Properties predicted by machine learning for materials that may not exist (not calculations).

ML-HSE06 hybrid DFT run on P1 Y1 in P6_3mc, O_P defect (remark: further charges may be stable) finished: transition level ε(0/−1) measured from the VBM = 1.24 eV
ML-DD-RSH-CAM run on O2 Te1 in C2/c, N_Te defect (remark: further charges may be stable) finished: transition level ε(0/−1) measured from the VBM = 1.63 eV
ML-r²SCAN+rVV10 with HSE06 band edges run on ordered MgTe0.5S0.5 in Cm, Li_Mg defect (remark: further charges may be stable) finished: transition level ε(0/−1) measured from the VBM = 0.81 eV
ML-HSE06 hybrid DFT run on pyrochlore Tm2Ti2O7, Mn_Ti defect (remark: further charges may be stable; 4f levels left out) finished: transition level ε(0/−1) measured from the VBM = 2.67 eV
ML-r²SCAN with HSE06 band edges run on B1 F1 N2 Sr2 in Pnma, Li_Sr defect (remark: further charges may be stable) finished: transition level ε(0/−1) measured from the VBM = 0.79 eV
ML-r²SCAN with HSE06 band edges run on O6 Sc1 Y3 in Ia-3, Rh_Sc defect (remark: further charges may be stable) finished: transition level ε(0/−1) measured from the VBM = 3.45 eV
ML-r²SCAN with HSE06 band edges run on Mg1 Mo3 O6 in Cmmm, C_O defect (remark: further charges may be stable) finished: transition level ε(0/−1) measured from the VBM = 0.92 eV
ML-HSE06 hybrid DFT run on S2 Sn1 in P6_3mc, vanadium substituting for Sn (remark: further charges may be stable) finished: transition level ε(0/−1) measured from the VBM = 1.44 eV
ML-r²SCAN+rVV10 with HSE06 band edges run on Sr2CaAl2As4 in C2/m, Sr vacancy (remark: further charges may be stable) finished: transition level ε(0/−1) measured from the VBM = 0.00 eV
ML-r²SCAN with HSE06 band edges run on Ag1 La1 Sr1 Te3 in C2/m, V_Te defect (remark: further charges may be stable) finished: transition level ε(0/−1) measured from the VBM = 1.33 eV
ML-r²SCAN with HSE06 band edges run on Cr1 Mo31 O48 in R3, Li_Cr defect (remark: further charges may be stable) finished: transition level ε(0/−1) measured from the VBM = 0.63 eV
ML-r²SCAN with HSE06 band edges run on Mg1 O5 Sn2 in Cmcm, S_O defect (remark: further charges may be stable) finished: transition level ε(0/−1) measured from the VBM = 4.06 eV
ML-r²SCAN with HSE06 band edges run on As1 F1 Sr1 Zn1 in P4/nmm, O_As defect (remark: further charges may be stable) finished: transition level ε(0/−1) measured from the VBM = 1.08 eV
ML-r²SCAN+rVV10 with HSE06 band edges run on In2 La6 Mo1 Se14 in P4_2nm, V_Mo defect (remark: further charges may be stable) finished: transition level ε(0/−1) measured from the VBM = 0.52 eV
ML-r²SCAN with HSE06 band edges run on O2 Ti1 in P4/nbm, As_Ti defect (remark: further charges may be stable) finished: transition level ε(0/−1) measured from the VBM = 2.96 eV
ML-r²SCAN+rVV10 with HSE06 band edges run on Hf1 S2 in P6_3/mmc, C_i defect (remark: further charges may be stable) finished: transition level ε(0/−1) measured from the VBM = 1.46 eV
ML-r²SCAN with HSE06 band edges run on Ba1 N8 O1 Si6 in Imm2, Sc_Si defect (remark: further charges may be stable) finished: transition level ε(0/−1) measured from the VBM = 1.04 eV
ML-DD-RSH-CAM run on Lu1 O4 Ta1 in I4_1/amd, Ta_Lu defect (remark: further charges may be stable) finished: transition level ε(0/−1) measured from the VBM = 6.84 eV
ML-r²SCAN with HSE06 band edges run on Np2 Rb3 S6 Y1 in C2/m, Rb_S defect (remark: further charges may be stable) finished: transition level ε(0/−1) measured from the VBM = 1.55 eV
ML-r²SCAN with HSE06 band edges run on Bi2 K1 O6 Sb1 in P2_1/c, N_O defect (remark: further charges may be stable) finished: transition level ε(0/−1) measured from the VBM = 1.29 eV
ML-r²SCAN+rVV10 with HSE06 band edges run on S2 W1 in P-6m2, W_S defect (remark: further charges may be stable) finished: transition level ε(0/−1) measured from the VBM = 1.19 eV
ML-HSE06 hybrid DFT run on F14 Pd3 Tl2 Zn2 in P2_1/m, Zr_F defect (remark: further charges may be stable) finished: transition level ε(0/−1) measured from the VBM = 2.15 eV
ML-HSE06 hybrid DFT run on Ba1 Bi2 Mg2 in P-3m1, C_Bi defect (remark: further charges may be stable) finished: transition level ε(0/−1) measured from the VBM = 0.08 eV
ML-HSE06 hybrid DFT run on Pb1 Se1 in Fm-3m, Cd_Pb defect (remark: further charges may be stable) finished: transition level ε(0/−1) measured from the VBM = 0.95 eV
ML-r²SCAN with HSE06 band edges run on O7 Sc2 Ti2 in C2/m, Al_Ti defect (remark: further charges may be stable) finished: transition level ε(0/−1) measured from the VBM = 1.21 eV
ML-r²SCAN+rVV10 with HSE06 band edges run on Au1 Ca2 Sb1 in Fm-3m, Ge_Sb defect (remark: further charges may be stable) finished: transition level ε(0/−1) measured from the VBM = 0.00 eV
ML-r²SCAN with HSE06 band edges run on ordered Cd0.25Zn0.75S in P-43m, Gd_Zn defect (remark: further charges may be stable; 4f levels left out) finished: transition level ε(0/−1) measured from the VBM = 3.03 eV
ML-HSE06 hybrid DFT run on O6 Sn3 Zn1 in Cmmm, N_O defect (remark: further charges may be stable) finished: transition level ε(0/−1) measured from the VBM = 0.24 eV
ML-r²SCAN+rVV10 with HSE06 band edges run on ordered Sn0.75Ge0.25Se in Pm, P_Se defect (remark: further charges may be stable) finished: transition level ε(0/−1) measured from the VBM = 0.00 eV
ML-HSE06 hybrid DFT run on Y2Ge2O7 in Fd-3m, Fe on Y's site (remark: further charges may be stable) finished: transition level ε(0/−1) measured from the VBM = 2.94 eV
ML-HSE06 hybrid DFT run on HfO2 in P21/c, Nb on Hf's site (remark: further charges may be stable) finished: transition level ε(0/−1) measured from the VBM = 4.37 eV